Task: estimate the ML-r²SCAN+rVV10 with HSE06 band edges result for CuZn(110)/1L-WSi2N4 (remark: this method failed a lab check).
Answer: Φ_Bn 1.49 eV

Q: What does ML-r²SCAN+rVV10 with HSE06 band edges give for RuO2(110)/1L-ZrSe3 (remark: this method failed a lab check)?
A: The Φ_Bn is 0.58 eV.

Q: What does ML-r²SCAN+rVV10 with HSE06 band edges give for monolayer GaS on Pt(111) (remark: this method failed a lab check)?
A: The Φ_Bn is 1.12 eV.

Q: What does ML-r²SCAN+rVV10 with HSE06 band edges give for monolayer TiS3 on As(0001) (remark: this method failed a lab check)?
A: The Φ_Bn is 0.28 eV.

Task: estimate the ML-r²SCAN+rVV10 with HSE06 band edges result for Ta(111)/1L-WSSe (Se side down) (remark: this method failed a lab check).
Answer: Φ_Bn 0.70 eV

Q: What does ML-r²SCAN+rVV10 with HSE06 band edges give for Ta2Se/1L-ZrS2 (remark: this method failed a lab check)?
A: The Φ_Bn is 0.26 eV.

Q: What does ML-r²SCAN+rVV10 with HSE06 band edges give for Au(100)/1L-BiOI (remark: this method failed a lab check)?
A: The Φ_Bn is -0.31 eV.

Q: What does ML-r²SCAN+rVV10 with HSE06 band edges give for monolayer MoSSe (Se side down) on Mo(100) (remark: this method failed a lab check)?
A: The Φ_Bn is 0.82 eV.

Task: estimate the ML-r²SCAN+rVV10 with HSE06 band edges result for NbS2/1L-MoSi2N4 (remark: this method failed a lab check).
Answer: Φ_Bn 2.00 eV

Q: What does ML-r²SCAN+rVV10 with HSE06 band edges give for PtTe2/1L-WSi2N4 (remark: this method failed a lab check)?
A: The Φ_Bn is 1.36 eV.

Q: What does ML-r²SCAN+rVV10 with HSE06 band edges give for Pd(110)/1L-PtTe2 (remark: this method failed a lab check)?
A: The Φ_Bn is 1.04 eV.

Task: estimate the ML-r²SCAN+rVV10 with HSE06 band edges result for Zr(0001)/1L-MoS2 (remark: this method failed a lab check).
Answer: Φ_Bn 0.80 eV

Q: What does ML-r²SCAN+rVV10 with HSE06 band edges give for 1T-TaS2/1L-ZrSe3 (remark: this method failed a lab check)?
A: The Φ_Bn is 0.64 eV.

Task: estimate the ML-r²SCAN+rVV10 with HSE06 band edges result for Ca2N/1L-ZrS3 (remark: this method failed a lab check).
Answer: Φ_Bn 0.19 eV

Q: What does ML-r²SCAN+rVV10 with HSE06 band edges give for Mg(0001)/1L-Bi2Se3 (remark: this method failed a lab check)?
A: The Φ_Bn is -0.87 eV.

Q: What does ML-r²SCAN+rVV10 with HSE06 band edges give for Ag(110)/1L-ZrSe2 (remark: this method failed a lab check)?
A: The Φ_Bn is 0.22 eV.

Task: estimate the ML-r²SCAN+rVV10 with HSE06 band edges result for CoSi2(111)/1L-PdSe2 (remark: this method failed a lab check).
Answer: Φ_Bn 1.02 eV

Q: What does ML-r²SCAN+rVV10 with HSE06 band edges give for monolayer Sb2Te3 on Pd(110) (remark: this method failed a lab check)?
A: The Φ_Bn is 0.07 eV.

Q: What does ML-r²SCAN+rVV10 with HSE06 band edges give for Zn(10-10)/1L-Bi2Te3 (remark: this method failed a lab check)?
A: The Φ_Bn is -0.64 eV.

Task: estimate the ML-r²SCAN+rVV10 with HSE06 band edges result for monolayer antimonene on HfSiS (remark: this method failed a lab check).
Answer: Φ_Bn 1.22 eV

Task: estimate the ML-r²SCAN+rVV10 with HSE06 band edges result for monolayer MoSSe (Se side down) on V(110) (remark: this method failed a lab check).
Answer: Φ_Bn 0.97 eV

Task: estimate the ML-r²SCAN+rVV10 with HSE06 band edges result for monolayer antimonene on Pt(111) (remark: this method failed a lab check).
Answer: Φ_Bn 0.98 eV

Task: estimate the ML-r²SCAN+rVV10 with HSE06 band edges result for Ti3C2Cl2/1L-MoS2 (remark: this method failed a lab check).
Answer: Φ_Bn 0.47 eV

Q: What does ML-r²SCAN+rVV10 with HSE06 band edges give for Rh(110)/1L-phosphorene (remark: this method failed a lab check)?
A: The Φ_Bn is 0.62 eV.

Q: What does ML-r²SCAN+rVV10 with HSE06 band edges give for In(001)/1L-GaTe (remark: this method failed a lab check)?
A: The Φ_Bn is 0.51 eV.

Task: estimate the ML-r²SCAN+rVV10 with HSE06 band edges result for ZrTe2/1L-ZrS3 (remark: this method failed a lab check).
Answer: Φ_Bn 0.36 eV

Q: What does ML-r²SCAN+rVV10 with HSE06 band edges give for CoSi2(111)/1L-GaS (remark: this method failed a lab check)?
A: The Φ_Bn is 1.58 eV.

Task: estimate the ML-r²SCAN+rVV10 with HSE06 band edges result for Au(110)/1L-BiOBr (remark: this method failed a lab check).
Answer: Φ_Bn -0.28 eV

Task: estimate the ML-r²SCAN+rVV10 with HSE06 band edges result for Au(111)/1L-HfSe2 (remark: this method failed a lab check).
Answer: Φ_Bn 0.25 eV

Q: What does ML-r²SCAN+rVV10 with HSE06 band edges give for monolayer PdS2 on Ni(111) (remark: this method failed a lab check)?
A: The Φ_Bn is 0.78 eV.

Task: estimate the ML-r²SCAN+rVV10 with HSE06 band edges result for monolayer WSSe (S side down) on Ag(110) (remark: this method failed a lab check).
Answer: Φ_Bn 0.29 eV

Task: estimate the ML-r²SCAN+rVV10 with HSE06 band edges result for Os(0001)/1L-PdSe2 (remark: this method failed a lab check).
Answer: Φ_Bn 1.10 eV